A fitted model's guesses for real and hypothetical materials.

AgPbP$_{3}$O$_{9}$ (space group #2) | ML-r²SCAN | conduction-band effective mass: 1.11 m_0
BaMgMnTe$_{3}$ (space group #63) | ML-r²SCAN+rVV10 | conduction-band effective mass: 0.57 m_0
Se$_{13}$H$_{9}$V$_{5}$O$_{5}$Zn (space group #15) | ML-r²SCAN+rVV10 | conduction-band effective mass: 6.1 m_0
Cd$_{2}$Sb$_{3}$Br (space group #15) | ML-r²SCAN+rVV10 | conduction-band effective mass: 0.252 m_0
RbGaCdO$_{3}$ (space group #15) | ML-r²SCAN | conduction-band effective mass: 0.32 m_0
ErTb$_{2}$O$_{4}$I (space group #123) | ML-r²SCAN | conduction-band effective mass: 0.72 m_0
P2H17C20BrO4 (space group I4/mmm) | ML-r²SCAN+rVV10 | conduction-band effective mass: 6.4 m_0
K$_{3}$Rb$_{4}$TeH$_{7}$ (space group #194) | ML-r²SCAN+rVV10 | conduction-band effective mass: 0.64 m_0